Crystal & Symmetry & Functional & Result \\
\hline
HfInCuTc & P4/mmm & ML-DFT (r2SCAN) & plasma energy in r2SCAN 4.67 eV \\
CuPd2CoO6 & Cmmm & ML-r2SCAN+U & plasma frequency 1.14 eV \\